Q: What does ML-r2SCAN+rVV10 with HSE06 band edges give for a Nb_W center in WSeS (tungsten sulfoselenide) in No. 187 (remark: further charges may be stable)?
A: The ε(+/0) − E_v is 0.01 eV.

Q: What does ML-GGA-PBEsol give for MgTi2Si2 in P4/mbm?
A: The bulk resistivity at room temperature is 48 μΩ-cm.

Task: estimate the ML-r2SCAN+rVV10 result for Bi2Co3LiSnZr3 in No. 156.
Answer: predicted band gap 1.01 eV

Q: What does ML-r2SCAN+rVV10 give for Ni(111) on B-terminated AlB2(10−14) (remark: this method failed a lab check)?
A: The interfacial cleavage energy is 3.78 J/m2.

Task: estimate the ML-HSE result for BaMn2PSb in No. 63.
Answer: predicted band gap 0.67 eV

Task: estimate the ML-r²SCAN result for dilute-limit Mn incorporation in Ti (titanium) in No. 191.
Answer: ΔH_sol (elemental solute reference) 0.16 eV

Q: What does ML-r2SCAN with HSE06 band edges give for a MgGa2 contact to SiGe(110) (remark: this method failed a lab check)?
A: The n-type SBH is 0.76 eV.

Q: What does ML-r²SCAN give for CoGe2Zr2 in No. 141?
A: The predicted band gap is 0.00 eV.

Q: What does ML-HSE give for a Si_P center in As3P3Y2Zn6 in No. 12 (remark: further charges may be stable)?
A: The ε(+/0) − E_v is 0.01 eV.

Task: estimate the ML-HSE result for CaMnHfO4 in Pmc21.
Answer: predicted band gap 3.79 eV

Task: estimate the ML-r²SCAN result for Eu2InSbO7 in Imma.
Answer: conduction-band effective mass 9.0 m₀

Q: What does ML-HSE06+SOC give for the interface of ZnS with Zn0.625Mg0.375S, coherently strained to (001)-oriented Si (remark: this method failed a lab check)?
A: The conduction band offset E_c(second layer) − E_c(first layer) is 0.11 eV.